{"formula": "P63/mmc TaS2(0001) on R-3c Al2O3(0001)", "xc": "ML-r2SCAN+rVV10 with HSE06 band edges", "remark": "this method failed a lab check", "electron barrier height [eV]": 5.58}
{"formula": "Si(100) [Fd-3m] with a HfIr3(111) [Pm-3m] overlayer, lattice match 2", "xc": "ML-r2SCAN+rVV10 with HSE06 band edges", "remark": "this method failed a lab check", "electron barrier height [eV]": 0.60}
{"formula": "Fm-3m HoS(100) on Pnnm RuAs2(101), fit 2", "xc": "ML-r2SCAN+rVV10 with HSE06 band edges", "remark": "this method failed a lab check; 4f levels left out", "electron barrier height [eV]": 0.65}
{"formula": "SrO(100) [Fm-3m] with a NbRu(111) [P4/mmm] overlayer", "xc": "ML-r2SCAN+rVV10 with HSE06 band edges", "remark": "this method failed a lab check", "electron barrier height [eV]": 0.78}
{"formula": "P63/mmc Zr(10-11) on Fd-3m C(110)", "xc": "ML-r2SCAN+rVV10 with HSE06 band edges", "remark": "this method failed a lab check", "electron barrier height [eV]": 4.31}
{"formula": "CuAlO2(10-10) [P6_3/mmc] with a CrB4(101) [Pnnm] overlayer", "xc": "ML-r2SCAN+rVV10 with HSE06 band edges", "remark": "this method failed a lab check", "electron barrier height [eV]": 1.68}
{"formula": "Ccce AuSn4(010) on I41/amd ScVO4(101)", "xc": "ML-r2SCAN+rVV10 with HSE06 band edges", "remark": "this method failed a lab check", "electron barrier height [eV]": 0.54}
{"formula": "Pm-3m PdCu3(110) on Fd-3m C(100)", "xc": "ML-r2SCAN+rVV10 with HSE06 band edges", "remark": "this method failed a lab check", "electron barrier height [eV]": 4.33}
{"formula": "ZnS(110) [F-43m] with a V6Si5(110) [Ibam] overlayer", "xc": "ML-r2SCAN+rVV10 with HSE06 band edges", "remark": "this method failed a lab check", "electron barrier height [eV]": 1.12}
{"formula": "Cu3TaSe4(100) [P-43m] with a MoN(10-10) [P6_3mc] overlayer", "xc": "ML-r2SCAN+rVV10 with HSE06 band edges", "remark": "this method failed a lab check", "electron barrier height [eV]": 1.03}
{"formula": "AlP(100) [F-43m] with an IrSi(101) [Pnma] overlayer", "xc": "ML-r2SCAN+rVV10 with HSE06 band edges", "remark": "this method failed a lab check", "electron barrier height [eV]": 0.96}
{"formula": "Si(100) [Fd-3m] with a PrMg(100) [Pm-3m] overlayer", "xc": "ML-r2SCAN+rVV10 with HSE06 band edges", "remark": "this method failed a lab check; 4f levels left out", "electron barrier height [eV]": 0.40}
{"formula": "CaS(100) [Fm-3m] with a Mo2N(101) [I4_1/amd] overlayer", "xc": "ML-r2SCAN+rVV10 with HSE06 band edges", "remark": "this method failed a lab check", "electron barrier height [eV]": 0.59}
{"formula": "RbNdS2(10-14) [R-3m] with a MnPt(110) [P4/mmm] overlayer", "xc": "ML-r2SCAN+rVV10 with HSE06 band edges", "remark": "this method failed a lab check; 4f levels left out", "electron barrier height [eV]": 0.80}
{"formula": "Bi2In4S9(001) [P2_1/m] with a NbIr3(111) [Pm-3m] overlayer", "xc": "ML-r2SCAN+rVV10 with HSE06 band edges", "remark": "this method failed a lab check", "electron barrier height [eV]": 0.47}
{"formula": "Pm-3m LuMg(110) on Pmc21 AlInN2(100) [wurtzite (11-20)]", "xc": "ML-r2SCAN+rVV10 with HSE06 band edges", "remark": "this method failed a lab check", "electron barrier height [eV]": 0.43}
{"formula": "RbSmS2(10-14) [R-3m] with a NdCd(110) [Pm-3m] overlayer", "xc": "ML-r2SCAN+rVV10 with HSE06 band edges", "remark": "this method failed a lab check; 4f levels left out", "electron barrier height [eV]": 0.28}
{"formula": "AlGa3N4(010) [Cm] [wurtzite (11-20)] with a Co2MnSi(110) [Fm-3m] overlayer", "xc": "ML-r2SCAN+rVV10 with HSE06 band edges", "remark": "this method failed a lab check", "electron barrier height [eV]": 1.46}
{"formula": "KNbO3(100) [Amm2] with a MoSi2(001) [I4/mmm] overlayer", "xc": "ML-r2SCAN+rVV10 with HSE06 band edges", "remark": "this method failed a lab check", "electron barrier height [eV]": 0.11}
{"formula": "HfSiO4(110) [I4_1/amd] with a TaB2(0001) [P6/mmm] overlayer", "xc": "ML-r2SCAN+rVV10 with HSE06 band edges", "remark": "this method failed a lab check", "electron barrier height [eV]": 2.19}
{"formula": "ScNiBi(110) [F-43m] with a Bi(0001) [R-3m] overlayer", "xc": "ML-r2SCAN+rVV10 with HSE06 band edges", "remark": "this method failed a lab check", "electron barrier height [eV]": 0.25}
{"formula": "ZnAl2Te4(100) [I-4] with a TbAs(100) [Fm-3m] overlayer", "xc": "ML-r2SCAN+rVV10 with HSE06 band edges", "remark": "this method failed a lab check; 4f levels left out", "electron barrier height [eV]": 0.53}
{"formula": "GeO2(101) [P4_2/mnm] with an Al(100) [Fm-3m] overlayer, lattice match 2", "xc": "ML-r2SCAN+rVV10 with HSE06 band edges", "remark": "this method failed a lab check", "electron barrier height [eV]": 0.16}
{"formula": "Cmcm ZrSi(111) on Fm-3m MgO(100)", "xc": "ML-r2SCAN+rVV10 with HSE06 band edges", "remark": "this method failed a lab check", "electron barrier height [eV]": 3.11}
{"formula": "AlSb(110) [F-43m] with a NbN(100) [Fm-3m] overlayer", "xc": "ML-r2SCAN+rVV10 with HSE06 band edges", "remark": "this method failed a lab check", "electron barrier height [eV]": 1.15}
{"formula": "P21/c Pd7Se2(001) on R-3m CaUO4(01-12)", "xc": "ML-r2SCAN+rVV10 with HSE06 band edges", "remark": "this method failed a lab check", "electron barrier height [eV]": 0.71}
{"formula": "GaSe(0001) [P6_3/mmc] with a NbPd3(112) [I4/mmm] overlayer", "xc": "ML-r2SCAN+rVV10 with HSE06 band edges", "remark": "this method failed a lab check", "electron barrier height [eV]": 0.55}
{"formula": "SrCO3(101) [Pnma] with a TiC(100) [Fm-3m] overlayer", "xc": "ML-r2SCAN+rVV10 with HSE06 band edges", "remark": "this method failed a lab check", "electron barrier height [eV]": 2.98}
{"formula": "I4/mcm Zr2Ni(101) on Pnma LaGaO3(100)", "xc": "ML-r2SCAN+rVV10 with HSE06 band edges", "remark": "this method failed a lab check", "electron barrier height [eV]": 1.33}
{"formula": "ZnS(110) [F-43m] with a Ba2Nb5O9(001) [P4/mmm] overlayer", "xc": "ML-r2SCAN+rVV10 with HSE06 band edges", "remark": "this method failed a lab check", "electron barrier height [eV]": 0.48}
{"formula": "Nb2O5(100) [C2/c] with a Ti5Se4(100) [I4/m] overlayer", "xc": "ML-r2SCAN+rVV10 with HSE06 band edges", "remark": "this method failed a lab check", "electron barrier height [eV]": 0.29}
{"formula": "R-3m Sb(0001) on I-42d CaGeN2(101)", "xc": "ML-r2SCAN+rVV10 with HSE06 band edges", "remark": "this method failed a lab check", "electron barrier height [eV]": 2.40}